# Learned estimates of DFT results for known or invented materials (not first-principles results)

Task: estimate the ML-r2SCAN+rVV10 shifted to the HSE06 gap result for barium lanthanum indium selenide (Ba$_3$LaInSe$_6$) in No. 167.
Answer: V-number 10